A fitted model's guesses for real and hypothetical materials (not simulated directly).

[ML-r2SCAN meta-GGA] Ga6Pd3Ru8Pt5 in P4_2/mmc: compression modulus = 233 GPa
[ML-r2SCAN+U+rVV10] Pb2TiO3 in Cmcm: compression modulus = 55 GPa
[ML-r2SCAN meta-GGA] Mn2Co2PdSiAl2 in P-4m2: compression modulus = 162 GPa
[ML-r2SCAN meta-GGA] HfZr6In5 in P41212: compression modulus = 102 GPa
[ML-r2SCAN meta-GGA] Ba3Ca2Mg12Mn in P4/mmm: compression modulus = 25.5 GPa
[ML-r2SCAN meta-GGA] YSc3Ga2Bi3Pt5 in P2/m: compression modulus = 103 GPa
[ML-r2SCAN+rVV10] ZnCoSe2 in I-42d: compression modulus = 69 GPa
[ML-r2SCAN meta-GGA] CsCrH3 in P6_3/mmc: compression modulus = 23.2 GPa
[ML-r2SCAN meta-GGA] HgSbO4 in Cmcm: compression modulus = 100 GPa
[ML-r2SCAN+rVV10] Zn4In8SiSn3Sb16 in P4/mmm: compression modulus = 47.1 GPa
[ML-r2SCAN meta-GGA] In5P3Te3 in Pmm2: compression modulus = 42.6 GPa
[ML-r2SCAN meta-GGA] LiCrSnSe3 in Cmcm: compression modulus = 40.5 GPa